Learned estimates of DFT results for materials that may not exist

According to ML-r2SCAN+rVV10, FrGeF₃ (Pmn2₁) has an electron effective mass of 1.10 m₀. At the ML-r2SCAN+U level, Rb₄Cu₂HgO₄ (P2₁/c) shows an electron effective mass of 1.53 m₀.